Predictions of a model fitted to DFT for materials that may not exist (not first-principles results).

According to ML-r2SCAN+rVV10, monolayer PdSe2 on RhTe2 has an unrelaxed work of adhesion of 0.33 J/m^2.

At the ML-r2SCAN+U level, TlBe2MoF8 in R-3 (T = 300 K) shows a κL (isotopically pure) of 0.84 W m-1 K-1.

At the ML-r2SCANh level, ScPaS4 in R-3m (remark: without LO-TO splitting) shows an ω_max(Γ) of 335 cm⁻¹.

According to ML-r²SCAN, the (010) surface of Zr5CuZn3 in Immm has a workfunction of 4.05 eV.

According to ML-HSE06, ZnAl2VO6(110) surface in C2/c (from the bulk band edges) has a valence band maximum below the vacuum level of 7.33 eV.

According to ML-r²SCAN, ScRu/AlGaN2(000-1) has an interfacial energy of 0.77 J/m^2.

According to ML-r2SCAN+rVV10, amorphous Hf0.71Zr0.15Al0.14O0.46N0.98 (remark: a learned potential made the glass) has an E_form of -2.29 eV/atom.

At the ML-r2SCAN+rVV10 level, Ba2HgTe3 in Pnma shows a conduction-band effective mass of 0.28 m₀.

At the ML-r²SCAN level, the a-SiO2/a-HfO2 heterostructure with a ternary oxide interlayer of 50 cation% Ce and 50 cation% Li (remark: a learned potential made the glass; this method failed a lab check; the HfO2 is largely crystalline) shows a Vth shift of -0.726 V.

According to ML-r²SCAN, tellurium in iridium at 600 K has a Gibbs energy of GB segregation of -1.33 eV.

At the ML-r2SCAN+rVV10, averaged at 300 K level, CdZr(PO4)2 in I-4m2 shows an average effective mass of holes of 2.52 m₀.

According to an ML model of a dielectric-dependent hybrid + spin-orbit coupling, KTaO3/Ba0.5Pb0.5HfO3 on NdScO3(001) (remark: this method failed a lab check) has a valence band lineup (first layer measured from the second layer) of -0.68 eV.

According to ML-r2SCAN on a learned potential's paths, migration of the gallium interstitial in PtGa4 in Im-3m (path: the easiest) has a barrier height for migration of 0.35 eV.

At the ML-r2SCAN+rVV10 level, amorphous Sb8Se78S14 (at.%) (remark: a learned potential made the glass) shows an elastic modulus (E) of 12.3 GPa.

According to ML-r²SCAN, AcMoN3(2-1-13) surface in R-3 has a valence band maximum below the vacuum level of 4.08 eV.

According to ML-r²SCAN, MnCo2Zn2 in R-3m has an intraband plasma frequency of 5.77 eV.

According to ML-r²SCAN, a dilute Ru solute in bcc chromium has a solution enthalpy referenced to the pure solute element of 0.41 eV.

According to ML-r²SCAN, the neutral oxygen vacancy (V_{O}) in PbTiO3 (lead titanate) in Pnma (under oxygen-rich conditions) has a formation enthalpy of 4.74 eV.

According to ML-r2SCAN+rVV10, C6H9ClN4O5 in P-1 has a formation energy from the elements of -0.27 eV/atom.

At the ML-HSE06 with spin-orbit coupling where it matters, over all directions level, Ca3Mg3Zn4Ge8O24 in C2/c shows a conduction-band effective mass of 0.78 m₀.

According to ML-r2SCAN+rVV10, Li3Tl2I5(201) surface in C2/m has a surface energy of 0.22 J/m^2.

According to ML-r2SCAN+D3, amorphous Ga22Ge25Se45Te8 (remark: a learned potential made the glass) has an E_form of -0.31 eV/atom.

According to ML-r²SCAN, SrNi2Sn2(11-2) surface in P21/m has a surface energy of 0.92 J/m^2.

According to ML-r²SCAN, Mg2V2In9Pt3 in P63/mmc has a formation energy from the elements of -0.34 eV/atom.

According to ML-r²SCAN, amorphous Fe35Co34Cr9B22 (at.%) (remark: a learned potential made the glass; the modulus is about 15% above a fully relaxed glass's) has an elastic modulus (E) of 180 GPa.

At the ML-r2SCAN+U level, Sr2HfMnO6 in C2/m shows a hole effective mass mh* of 2.53 m₀.

At the ML-HSE06 level, Sc2GaF9 in P-3m1 shows a predicted band-gap energy of 8.93 eV.

At the ML-HSE06 level, MnTa2O2F8 in P-1 shows a predicted band-gap energy of 4.71 eV.

According to ML-r²SCAN, MgCdZn2Se4 in I-4 has an optical dielectric constant calculated with r2SCAN of 5.77.

At the ML-r²SCAN level, Ba2LaMg in P4mm shows an intraband plasma frequency of 1.88 eV.

At the ML-r2SCAN+rVV10 with HSE06 band edges level, an Ag(110) (Fm-3m) contact to BaWO4(001) (I41/a) (remark: this method failed a lab check) shows a Schottky barrier Φn of 1.65 eV.

According to ML-r²SCAN, Ca3In(BO3)3 in R-3 has a formation energy from the elements of -2.86 eV/atom.